Values estimated by a neural network for materials that may not exist (not calculations).

formula	space group	system	functional	ionisation energy [eV]
H6HgSi	R-3	(01-12) face	ML-r2SCAN+rVV10	6.8
Be3Cd4Mg9S16	R-3m	(01-12) face	ML-r2SCAN+rVV10	5.9
Cl4GeRb2	P21212	(010) face	ML-r2SCAN+rVV10	5.8
tantalum tetrabromide	C2/m	(101) face	ML-r2SCAN+rVV10	6.1
F7RbSc2	Cmmm	(131) face	ML-r2SCAN+rVV10	8.9
Ca2F18Zn7	P-1	(010) face	ML-DFT-r2SCAN	8.1
CdHgMg2S4	Pca21	(100) face	ML-DFT-r2SCAN	6.5
LiGaGeSe2O2	Cmc21	(010) surface	ML-DFT-r2SCAN	6.3